{"compound": "β-(AlxIn1−x)2O3 (x = 0.75)/β-Ga2O3 heterostructure, pseudomorphic on β-Al0.75Ga1.25O3(001)", "method": "an ML model of a dielectric-dependent hybrid with spin–orbit coupling", "remark": "this method failed a lab check", "barrier height for electrons going from β-Al1.5In0.5O3 to β-Ga2O3 [eV]": -0.76}
{"compound": "KTaO3/LaAl0.5Sc0.5O3 on Sr0.5Pb0.5ZrO3(001)", "method": "an ML model of a dielectric-dependent hybrid with spin–orbit coupling", "remark": "this method failed a lab check", "barrier height for electrons going from KTaO3 to LaAl0.5Sc0.5O3 [eV]": 2.44}
{"compound": "CaSnO3/Sr0.5Ca0.5Hf0.5Sn0.5O3 heterostructure, pseudomorphic on PrScO3(001)", "method": "an ML model of a dielectric-dependent hybrid with spin–orbit coupling", "remark": "this method failed a lab check", "barrier height for electrons going from CaSnO3 to Sr0.5Ca0.5Hf0.5Sn0.5O3 [eV]": 2.15}
{"compound": "YxBi1−xScO3 (x = 0.5)/CaSnO3 heterostructure, pseudomorphic on Ca0.5Pb0.5HfO3(001)", "method": "an ML model of a dielectric-dependent hybrid with spin–orbit coupling", "remark": "this method failed a lab check", "barrier height for electrons going from Y0.5Bi0.5ScO3 to CaSnO3 [eV]": -1.17}
{"compound": "β-AlInO3/β-AlIn0.25Ga0.75O3 on β-Al0.5In0.25Ga1.25O3(010)", "method": "an ML model of a dielectric-dependent hybrid with spin–orbit coupling", "remark": "this method failed a lab check", "barrier height for electrons going from β-AlInO3 to β-AlIn0.25Ga0.75O3 [eV]": 0.56}
{"compound": "SrxCa1−xSnO3 (x = 0.5)/NaTaO3 heterostructure, pseudomorphic on KTaO3(001)", "method": "an ML model of a dielectric-dependent hybrid with spin–orbit coupling", "remark": "this method failed a lab check", "barrier height for electrons going from Sr0.5Ca0.5SnO3 to NaTaO3 [eV]": -0.08}
{"compound": "β-Al0.5In0.25Ga1.25O3/β-AlGaO3 heterostructure, pseudomorphic on β-In0.5Ga1.5O3(−201)", "method": "an ML model of a dielectric-dependent hybrid with spin–orbit coupling", "remark": "this method failed a lab check", "barrier height for electrons going from β-Al0.5In0.25Ga1.25O3 to β-AlGaO3 [eV]": 0.44}
{"compound": "LaxY1−xScO3 (x = 0.5)/SrxPb1−xTiO3 (x = 0.5) heterostructure, pseudomorphic on PbTiO3(001)", "method": "an ML model of a dielectric-dependent hybrid with spin–orbit coupling", "remark": "this method failed a lab check", "barrier height for electrons going from La0.5Y0.5ScO3 to Sr0.5Pb0.5TiO3 [eV]": -2.79}
{"compound": "β-Al1.5In0.5O3/β-AlIn0.25Ga0.75O3 on β-Al1.5Ga0.5O3(010)", "method": "an ML model of a dielectric-dependent hybrid with spin–orbit coupling", "remark": "this method failed a lab check", "barrier height for electrons going from β-Al1.5In0.5O3 to β-AlIn0.25Ga0.75O3 [eV]": -0.15}
{"compound": "PbZrxTi1−xO3 (x = 0.75)/KNbO3 heterostructure, pseudomorphic on LaSc0.75In0.25O3(001)", "method": "an ML model of a dielectric-dependent hybrid with spin–orbit coupling", "remark": "this method failed a lab check", "barrier height for electrons going from PbZr0.75Ti0.25O3 to KNbO3 [eV]": -1.13}
{"compound": "KNbO3/La0.5Y0.5Al0.25Lu0.75O3 heterostructure, pseudomorphic on K0.5Na0.5TaO3(001)", "method": "an ML model of a dielectric-dependent hybrid with spin–orbit coupling", "remark": "this method failed a lab check", "barrier height for electrons going from KNbO3 to La0.5Y0.5Al0.25Lu0.75O3 [eV]": 3.94}
{"compound": "SrHfxTi1−xO3 (x = 0.5)/NaSbO3 heterostructure, pseudomorphic on SrTiO3(001)", "method": "an ML model of a dielectric-dependent hybrid with spin–orbit coupling", "remark": "this method failed a lab check", "barrier height for electrons going from SrHf0.5Ti0.5O3 to NaSbO3 [eV]": -2.20}